## Ca2Zr3TiNi3Mo2 (space group Pmn2_1)
ML-DFT (r2SCAN) results
elastic anisotropy index Aᵁ: 0.4

## CdGe2Sb2PtF24 (space group C2)
ML-r²SCAN+U+rVV10 results
elastic anisotropy index Aᵁ: 1.0

## Sr3FeBi4 (space group Pnma)
ML-DFT (r2SCAN) results
elastic anisotropy index Aᵁ: 0.3

## La3AlZn (space group Cmcm)
ML-DFT (r2SCAN) results
elastic anisotropy index Aᵁ: 1.1

## Mg21Nb8In14SnIr21 (space group R-3m)
ML-DFT (r2SCAN) results
elastic anisotropy index Aᵁ: 0.5

## Y7Fe2S2 (space group Imm2)
ML-DFT (r2SCAN) results
elastic anisotropy index Aᵁ: 0.21

## ScZn2Si2 (space group C2/m)
ML-DFT (r2SCAN) results
elastic anisotropy index Aᵁ: 1.0

## Y35Zn7Sn2Pd19 (space group I4/mcm)
ML-DFT (r2SCAN) results
elastic anisotropy index Aᵁ: 0.13

## PdV2Te6 (space group P6_3mc)
ML-r²SCAN+rVV10 results
elastic anisotropy index Aᵁ: 1.5

## silicon monoselenide (SiSe) (space group R-3m)
ML-r²SCAN+rVV10 results
elastic anisotropy index Aᵁ: 5

## Sc8S3Te4Se (space group R-3m)
ML-DFT (r2SCAN) results
elastic anisotropy index Aᵁ: 0.7

## La2Hf2N3 (space group C2/m)
ML-DFT (r2SCAN) results
elastic anisotropy index Aᵁ: 0.20

## Zn5Mo4Cr (space group C222_1)
ML-DFT (r2SCAN) results
elastic anisotropy index Aᵁ: 0.6

## Mg3CoRh2Ca3 (space group P-62m)
ML-DFT (r2SCAN) results
elastic anisotropy index Aᵁ: 0.21

## MgTi4Fe2 (space group I4/mmm)
ML-DFT (r2SCAN) results
elastic anisotropy index Aᵁ: 0.6

## Pd3TeO8 (space group P63mc)
ML-DFT (r2SCAN) results
elastic anisotropy index Aᵁ: 0.8

## C6H12ZnN4O9S2 (space group P-1)
ML-r²SCAN+rVV10 results
elastic anisotropy index Aᵁ: 3

## Zr4InSnN2 (space group P-6m2)
ML-DFT (r2SCAN) results
elastic anisotropy index Aᵁ: 0.08

## TaNi4Pt (space group F-43m)
ML-DFT (r2SCAN) results
elastic anisotropy index Aᵁ: 0.023

## KY(TeO3)2 (space group Pnma)
ML-DFT (r2SCAN) results
elastic anisotropy index Aᵁ: 1.1

## Sr2CrCu3As4 (space group P-4m2)
ML-DFT (r2SCAN) results
elastic anisotropy index Aᵁ: 0.16

## InB3N4 (space group P3m1)
ML-DFT (r2SCAN) results
elastic anisotropy index Aᵁ: 1.0

## lanthanum fluoride sulfide (LaSF) (space group P3m1)
ML-DFT (r2SCAN) results
elastic anisotropy index Aᵁ: 0.3

## SrMg2Zn2 (space group C2/m)
ML-DFT (r2SCAN) results
elastic anisotropy index Aᵁ: 2.2

## Mg2PdAu6 (space group C2/m)
ML-DFT (r2SCAN) results
elastic anisotropy index Aᵁ: 1.0

## SrCa2HoTe4 (space group P2/m)
ML-r²SCAN+rVV10 results
elastic anisotropy index Aᵁ: 1.2

## Sc4BiSb3O16 (space group C2/c)
ML-DFT (r2SCAN) results
elastic anisotropy index Aᵁ: 0.5

## HfNbNi2 (space group R-3m)
ML-DFT (r2SCAN) results
elastic anisotropy index Aᵁ: 0.6

## Rb2SrV4O12 (space group Cc)
ML-DFT (r2SCAN) results
elastic anisotropy index Aᵁ: 0.8

## Ba4PdGa4 (space group P42/nmc)
ML-DFT (r2SCAN) results
elastic anisotropy index Aᵁ: 0.5

## AuBi2As (space group R-3m)
ML-r²SCAN+rVV10 results
elastic anisotropy index Aᵁ: 3

## VMgTe4 (space group P-1)
ML-r²SCAN+rVV10 results
elastic anisotropy index Aᵁ: 1.9